ML-r²SCAN+rVV10 predicts that I41/a BaWO4(001) on R3m MoS2(0001) (remark: this method failed a lab check) has a work of separation of 0.3 J/m².
ML-r²SCAN+U gives the (111) surface of Cs3KHf2O6 (Ama2) (from the bulk band edges) an ionization energy of 3.6 eV.
ML-r²SCAN+rVV10 with HSE06 band edges gives the Fe(110)/NaTaO3(120) interface an electron barrier of 0.1 eV.
ML-r²SCAN gives PdGe/InGaP2(001) an interface energy of 0.8 J/m².
ML-HSE06 with spin–orbit coupling gives the ZnO/Al0.8125Ga0.1875N interface, pseudomorphic on Mg0.125Zn0.875O(10−10) (remark: this method failed a lab check) an electron barrier from the first layer into the second of 1.2 eV.
ML-HSE06 with spin–orbit coupling predicts that the AlAs0.5625Sb0.4375/In0.4375Al0.4375Ga0.125As0.1875P0.8125 interface, pseudomorphic on MgS0.75Te0.25(001) (remark: this method failed a lab check) has a hole barrier from the first layer into the second of 0.5 eV.
ML-r²SCAN+U gives the CaAlAs2O7 (12-2) surface (#14) an ionization energy of 7.0 eV.
ML-r²SCAN gives the V_O^0 defect in Ga3InO6 (#206) (O-rich) a defect formation energy of 4.6 eV.
ML-r²SCAN predicts that Fe3Os on amorphous Al2O3 (remark: a learned potential made the glass; this method failed a lab check) has an effective work function of 4.5 eV.
ML-r²SCAN+U and HSE06 gives Li3Ni(CO3)(PO4) (#11) an electronic permittivity of 2.7.
ML-r²SCAN with hybrid band edges predicts that the monolayer WSe2–amorphous P0.6Al0.4O2.1 interface (remark: a learned potential made the glass; this method failed a lab check) has an electron barrier of 2.0 eV.
ML-r²SCAN predicts that the LaMgAuGa (001) surface (#63) has a work function of 3.5 eV.
an ML model of a learned potential predicts that glassy As14Si14Ge8S64 has a density of 2.2 g/cm³.
ML-r²SCAN predicts that Zn2Pd3 (#139) has a bulk modulus of 161 GPa.
ML-HSE06 with spin–orbit coupling predicts that Al0.125Ga0.875As/GaP on GaAs(001) (remark: this method failed a lab check) has an electron barrier from the first layer into the second of -0.1 eV.
ML-r²SCAN gives the Ta2VN5 (110) surface (#36) (from the bulk band edges) an ionization energy of 5.9 eV.